Estimated by a model fitted to DFT

We ran ML-HSE06 on a Fe_Al substitution paired with phosphorus in place of one aluminum atom in sapphire (Al2O3) (remark: shallow levels aren't counted) and found that its transition level above valence band (-1/-3) is 6.34 eV.
We ran ML-HSE06 on a complex of a P_O substitution and a N atom at an interstitial site in baddeleyite-type HfO2 (remark: shallow levels aren't counted) and found that its thermodynamic charge transition level (-2/-4) from the valence band is 4.06 eV.
When a nearest-neighbor pair of substitutional Ta on the Hf sublattice and Mg on the Zr site in HfZrO4 [Pc] (an ordered alloy) is calculated with ML-HSE06 (remark: shallow levels aren't counted), the (+2/+1) level measured from the valence band maximum is 0.63 eV.
When the O-on-N substitution next to a single Ga interstitial in wurtzite GaN [P63mc] is calculated with surrogate HSE06 (remark: shallow levels aren't counted), the +4/+2 charge-state transition energy above the VBM is 1.2 eV.
We ran ML-predicted HSE06 on a Sr atom occupying a Si site beside O replacing a C atom in 4H-SiC [P63mc] (remark: shallow levels aren't counted) and found that its transition level for -1/-2 relative to the VBM is 3.11 eV.
When a nearest-neighbor pair of interstitial H and C at an Al site in wurtzite AlN is calculated with ML-HSE06 (remark: shallow levels aren't counted), the ε(0/-2) − E_V is 4.67 eV.
When the Ag_C-Ge_C complex in diamond is calculated with ML-HSE06 (remark: shallow levels aren't counted), the position of the 0/-1 level above the VBM is 1.77 eV.
When substitutional Ba on the Zr sublattice next to a Cu atom at an interstitial site in baddeleyite (ZrO2) is calculated with ML-HSE06 (remark: shallow levels aren't counted), the position of the +2/+1 level above the VBM is 1.14 eV.